yeah Ge0.4Si0.6O2 has an ML-estimated forbidden gap of 6.98 electronvolts
Thanks — so Zn0.2Hg0.8Se has an ML-estimated energy gap of 0.36 eV, right?
Inset: Al0.8Co5.688Rh0.632W0.88; ML-estimated incompressibility = 266 GPa.
Recall: the ML-estimated lattice contribution to the thermal conductivity of W3Ru4N6C4O20 is 3.1 W/mK.
# room-temperature ML-estimated modulus of compression for Pb0.2Sb0.8
value = '36.2 gigapascals'
As a reference point, Er0.6Mn1.4O3 has an ML-estimated band gap of 1.42 eV.
AlSeO2F3 possesses an ML-estimated energy of formation of -2.40 eV per atom.
The ML-estimated band gap associated with Cs2Cd0.2Hg5.8S7 is 1.33 electron-volts.
> what's the room-temperature ML-estimated thermal conductivity of Sm2C2O7?
1.33 W/(m K)
As a reference point, Cr2HgBi2Te3S4 has an ML-estimated highest Γ-point phonon frequency of 333 cm⁻¹.